Estimates, from a fitted model

# ML-estimated energy gap [eV]; ML-estimated low-frequency dielectric constant
YbMnSeO, 1.52 15
HgBr₀.₁I₀.₉, 2.21 16
Mg₀.₅Zn₀.₅Be₂As₂, 1.23 16
MnIn₂HgS₅, 1.61 17
TiCo₀.₉₈Ni₀.₀₂Sb, 0.94 30
CdS₀.₂Te₀.₈, 1.46 10
MgAgP, 0.84 22
CuAl₀.₁Ga₀.₉Te₂, 1.35 12